Estimates for ideal, clean interfaces

Compound  Method  Remark  Work of separation [J/m²]
hexagonal C(0001) covered by hexagonal Ru(10$\bar{1}$1)  surrogate r2SCAN+rVV10  -  0.86
orthorhombic Bi$_2$Al$_4$O$_9$(010) covered by tetragonal Ta$_2$B(101)  surrogate r2SCAN+rVV10  this method failed a lab check: work of separation  2.56
Cmcm YSi(010) on I41md NbAs(001)  surrogate r2SCAN+rVV10  -  2.63
P6/mmm NbAu2(10-11) on R-3m Sb2Te2Se(0001)  surrogate r2SCAN+rVV10  this method failed a lab check: work of separation  1.12
orthorhombic Cr$_3$C(010) covered by tetragonal Ta$_3$B$_2$(111)  surrogate r2SCAN+rVV10  -  6.86
R-3 CaMgC2O6(10-11) on R-3c Ga2O3(01-12)  surrogate r2SCAN+rVV10  -  1.02
orthorhombic ScAlO$_3$(001) covered by hexagonal Nb$_3$Se$_4$(10$\bar{1}$0)  surrogate r2SCAN+rVV10  this method failed a lab check: work of separation  1.37
tetragonal TiGa$_3$(101) covered by hexagonal Pt$_2$B(0001)  surrogate r2SCAN+rVV10  -  3.56
Fm-3m LaMg3(110) on I4/mcm W2B(101)  surrogate r2SCAN+rVV10  -  3.02
Cu(110) on an Ag2BaSnSe4(001) substrate  surrogate r2SCAN+rVV10  this method failed a lab check: work of separation  1.56
Im-3m W(110) on R-3m RbSmSe2(10-11)  surrogate r2SCAN+rVV10  this method failed a lab check: work of separation  1.16
Pm-3m PrMg(111) on Cmc21 Mg2PN3(100)  surrogate r2SCAN+rVV10  this method failed a lab check: work of separation  1.57
trigonal SnS$_2$(0001) covered by cubic PdSb$_2$(110)  surrogate r2SCAN+rVV10  this method failed a lab check: work of separation  0.54
trigonal BaMg$_2$P$_2$(0001) covered by SiO$_2$(110) [I$\bar{4}$2d]  surrogate r2SCAN+rVV10  -  1.88
R-3m GeSb2Te4(0001) on P-3m1 BaMg2As2(0001)  surrogate r2SCAN+rVV10  -  0.58
R-3m PdCoO2(0001) on P-3m1 Sc2C(0001)  surrogate r2SCAN+rVV10  -  6.45